# Values estimated by a neural network

monolayer BiOCl on TiS2 by ML-r²SCAN+rVV10 -> energy per unit area to separate the interface into unrelaxed slabs 0.22 J/m^2
intermetallic Ba₈ZrPd₅ (I-4), neutral Zr-site vacancy (VZr), μ_Zr at the Zr-rich limit by ML-r2SCAN meta-GGA -> ΔE_f 0.35 eV
Na2Cu(O2)2 (C2/c) by ML-r2SCAN meta-GGA -> bulk elastic modulus 46.8 GPa
Y2Po5O13 (I-4m2) by ML-HSE06 hybrid DFT -> estimated band gap 2.88 eV
hexagonal CdS(10-10) covered by orthorhombic HfSi(210) by ML-r²SCAN+rVV10 with HSE06 band edges (remark: this method failed a lab check) -> electron injection barrier 0.28 eV
HgUO3 (Pnma), (100) surface by ML-r2SCAN meta-GGA -> ionization potential (IP) 5.52 eV
francium thallium lanthanum fluoride (Fr₂TlLaF₆) (Fm-3m) by ML-r2SCAN meta-GGA -> m_h* 1.03 m_0
HfSi2 on 3C-SiC(110) by ML-r²SCAN with HSE06 band edges (remark: this method failed a lab check) -> electron injection barrier 0.59 eV
YMg₆CuTeSe₄S₃ (P3m1) by ML-r2SCAN meta-GGA -> bulk elastic modulus 60 GPa
Na0.5Ag0.5NbO3/LaAl0.75In0.25O3 on LaAl0.75In0.25O3(001) by an ML model of a dielectric-dependent hybrid with spin–orbit coupling (remark: this method failed a lab check) -> valence-band offset (first layer minus the second layer) 0.92 eV
a-HfO₂ covered by AlY, with 7 O/nm² at the interface by ML-r2SCAN meta-GGA (remark: a learned potential made the glass; this method failed a lab check) -> gate electrode EWF 3.34 eV
Na(110) on CaTiO3(100) (orthorhombic perovskite structure) by ML-r²SCAN+rVV10 with HSE06 band edges -> electron injection barrier -0.09 eV